Estimates, from a fitted model

Columns: ML-estimated low-frequency dielectric constant; ML-estimated bulk modulus [GPa]; ML-estimated heat of formation [eV/atom]; ML-estimated tensile modulus [GPa]; ML-estimated high-frequency dielectric constant
NdRuTaO6 is 25.8 150 -2.67 159 5.8
PbTi0.6Mn0.4O3 is 231 90 -2.16 114 6.6
tetragonal K6PbO5 (I4mm, tetragonal) is 9.5 39 -1.43 47.0 3.04
LaBiO3 is 36.0 74 -2.50 90 5.3
TbLuO3 is 20.6 160 -3.87 200 3.95
Pb2.2Ba0.8O4 is 26.2 80 -1.59 95 5.7
CaFe0.2Ni0.8O3 is 18.4 140 -1.97 158 7.0
orthorhombic LuV0.75P0.25O3 (Pnma, orthorhombic) is 14.9 180 -3.24 198 4.41
Ba2GdTaO6 is 38.5 150 -3.45 183 4.47
Os2Ru3O10 is 16.2 280 -1.08 276 14.9
CaHg2O3 is 9.1 62 -1.45 51 4.51
CaV4O11 is 13.4 78 -2.58 94 4.45